Formula, Space group, System, Functional, Formation energy E_f [eV]
Y4RuPt3, #164, "neutral missing Ru atom (v_Ru), Ru-rich", ML-r2SCAN meta-GGA, 0.36
Mg3Ti15Mn3Al9N4, #99, "neutral missing N atom (v_N), N-rich", ML-r2SCAN meta-GGA, 3.78
KAu2Sn2, #139, "neutral missing Sn atom (v_Sn), Sn-rich", ML-r2SCAN meta-GGA, 0.82
CaLaMgAg, #216, "neutral missing Ag atom (v_Ag), Ag-rich", ML-r2SCAN meta-GGA, 0.92